Q: What does ML-r2SCAN+rVV10 with HSE06 band edges give for 1L PdSe₂ contacted by HfN (100) (remark: this method failed a lab check)?
A: The electron barrier is 1.00 eV.

Task: estimate the ML-r2SCAN+rVV10 with HSE06 band edges result for 1L TiS₃ contacted by WSi₂ (110) (remark: this method failed a lab check).
Answer: electron barrier 0.14 eV

Q: What does ML-r2SCAN+rVV10 with HSE06 band edges give for 1L HfSe₂ contacted by TiC (100) (remark: this method failed a lab check)?
A: The electron barrier is 0.24 eV.

Task: estimate the ML-r2SCAN+rVV10 with HSE06 band edges result for monolayer GaTe on TiSe2 (remark: this method failed a lab check).
Answer: electron barrier 1.67 eV

Task: estimate the ML-r2SCAN+rVV10 with HSE06 band edges result for monolayer Bi2Te3 on In(001) (remark: this method failed a lab check).
Answer: electron barrier -0.75 eV

Q: What does ML-r2SCAN+rVV10 with HSE06 band edges give for monolayer phosphorene on NiAl(110) (remark: this method failed a lab check)?
A: The electron barrier is 0.46 eV.

Q: What does ML-r2SCAN+rVV10 with HSE06 band edges give for 1L h-BN contacted by ZrSiSe (remark: this method failed a lab check)?
A: The electron barrier is 3.78 eV.

Task: estimate the ML-r2SCAN+rVV10 with HSE06 band edges result for 1L Sb₂Te₃ contacted by AuIn₂ (111) (remark: this method failed a lab check).
Answer: electron barrier -0.23 eV

Task: estimate the ML-r2SCAN+rVV10 with HSE06 band edges result for 1L WSe₂ contacted by NbC (100) (remark: this method failed a lab check).
Answer: electron barrier 0.35 eV

Q: What does ML-r2SCAN+rVV10 with HSE06 band edges give for monolayer ZrSe2 on Hf(0001) (remark: this method failed a lab check)?
A: The electron barrier is 0.36 eV.

Q: What does ML-r2SCAN+rVV10 with HSE06 band edges give for 1L MoSSe (S side down) contacted by Tl (0001) (remark: this method failed a lab check)?
A: The electron barrier is 0.17 eV.

Q: What does ML-r2SCAN+rVV10 with HSE06 band edges give for 1L GaTe contacted by PtTe₂ (remark: this method failed a lab check)?
A: The electron barrier is 0.79 eV.

Q: What does ML-r2SCAN+rVV10 with HSE06 band edges give for monolayer Bi2Te3 on TaN(110) (remark: this method failed a lab check)?
A: The electron barrier is -0.68 eV.

Q: What does ML-r2SCAN+rVV10 with HSE06 band edges give for monolayer WSi2N4 on Ru(10-11) (remark: this method failed a lab check)?
A: The electron barrier is 0.61 eV.

Q: What does ML-r2SCAN+rVV10 with HSE06 band edges give for monolayer MoTe2 on VTe2 (remark: this method failed a lab check)?
A: The electron barrier is 1.02 eV.

Task: estimate the ML-r2SCAN+rVV10 with HSE06 band edges result for 1L GaS contacted by ZrSiTe (remark: this method failed a lab check).
Answer: electron barrier 1.33 eV